Rough figures, taken from calculations and perturbed at random

According to approximate r2SCAN meta-GGA, Ni hopping between interstitial positions in rutile germanium dioxide (2+ charge state, unpaired electrons: 2) (remark: By the program's test, r2SCAN's top is a crossing of two electronic states, and not a smooth saddle) has a migration energy barrier along the [0 0 1] direction of 1.46 eV.
At the approximate HSE06 hybrid DFT level, the C_{N}–C_{N} center in h-boron nitride (space group P63/mmc) shows an Eb (neutral defects, positive = bound) of -0.01 eV.
At the approximate HSE06 hybrid DFT level, the Vac_{Si}–N_{Si} center in diamond cubic silicon shows an Eb ((N_{Si}-Vac_{Si})^{+} from N_{Si}^{+} + Vac_{Si}^{0}, positive = bound) of 2.16 eV.
At the approximate HSE06 hybrid DFT level, the Vac_{Si}–C_{Si} center in 4H-silicon carbide (remark: C_Si–v_Si can rearrange into a lower defect) shows a (−/2−) double acceptor level above the valence band of 2.46 eV.
According to approximate HSE06 hybrid DFT, the H_{i}–H_{i} center in cubic scandium oxide has an Eb (neutral defects, positive = bound) of 3.02 eV.
At the approximate HSE06 hybrid DFT level, the C_{N}–C_{N} center in Si2N2O (disilicon dinitride oxide) (space group Cmc21) shows an Eb ((C_{N}-C_{N})^{0} from C_{N}^{0} + C_{N}^{0}, positive = bound) of -0.3 eV.
At the approximate HSE06 hybrid DFT level, the Ti_{Hf}–Sr_{Hf} center in ordered Hf0.5Zr0.5O2 (space group Pc) (ordered alloy phase) (remark: the host may rearrange around Sr_Hf–Ti_Hf(+1); a lower state of Sr_Hf–Ti_Hf(+1) may be missing; the host may rearrange around Sr_Hf(+1)) shows an Eb ((Sr_{Hf}-Ti_{Hf})^{+} from Sr_{Hf}^{+} + Ti_{Hf}^{0}, positive = bound) of 0.51 eV.
According to approximate HSE06 hybrid DFT, the N_{O}–Mg_{Zn} center in InGaZnO4 (IGZO) (space group P2/m) (ordered alloy phase) has an Eb (Fermi energy at mid-gap, positive = bound) of -0.55 eV.
According to approximate HSE06 hybrid DFT, the Se_{S}–N_{S} center in 2H-molybdenum disulfide (space group P63/mmc) (remark: N_S–Se_S(-1) has its parts in two layers) has a (0/−) acceptor level above the valence band of -0.27 eV.
At the approximate HSE06 hybrid DFT level, the N_{O}–N_{O} center in ZrSiO4 (zirconium silicate) (space group I41/amd) shows an Eb ((N_{O}-N_{O})^{2-} from N_{O}^{-} + N_{O}^{-}, positive = bound) of -0.32 eV.
According to approximate HSE06 hybrid DFT, N on O's site next to N on O's site in HfO2 (space group Pca21) has a (3+/2+) triple donor level above the valence band of 1.85 eV.
At the approximate r2SCAN meta-GGA level, diffusion of Ti-site Cu via Ti vacancies in hcp titanium shows a (0 0 1) in-plane migration barrier of 0.62 eV.